* Sc4Ni8Ag3B4Ir (P4/mmm): ML-r²SCAN predicted E$_{gap}$ 0.00 eV
* Hf$_{4}$Th$_{3}$Al$_{2}$C$_{3}$ (P-4m2): ML-r2SCAN+rVV10 predicted E$_{gap}$ 0.00 eV